Estimated by a model fitted to DFT

## Pm-3m TaIr3(110) on R3m MoS2(0001)
ML-estimated r2SCAN+rVV10 results
remark: this method failed a lab check: work of separation
work of separation: 2 J/m^2

## Hf(10-11) [P63/mmc] grown on PdHg(110) [P4/mmm]
ML-estimated r2SCAN+rVV10 results
work of separation: 3.2 J/m^2

## P63/mmc Hf(10-11) on P-6m2 WN(0001)
ML-estimated r2SCAN+rVV10 results
work of separation: 5.7 J/m^2

## P6/mmm BaAg5(0001) on Cmcm Hf3AlN(001)
ML-estimated r2SCAN+rVV10 results
work of separation: 2.3 J/m^2

## Pd3Sn(111) [Pm-3m] grown on TiGa3(101) [I4/mmm]
ML-estimated r2SCAN+rVV10 results
work of separation: 2.9 J/m^2

## LaSn3(110) [Pm-3m] grown on Cu3NbSe4(110) [P-43m]
ML-estimated r2SCAN+rVV10 results
remark: this method failed a lab check: work of separation
work of separation: 1.3 J/m^2

## PbTi3O7(001) [P21/m] grown on LuTaO4(010) [P2/c]
ML-estimated r2SCAN+rVV10 results
work of separation: 1.2 J/m^2

## R-3m MoB2(01-12) on P63/mmc K3Sb(10-10)
ML-estimated r2SCAN+rVV10 results
remark: this method failed a lab check: work of separation
work of separation: 1.3 J/m^2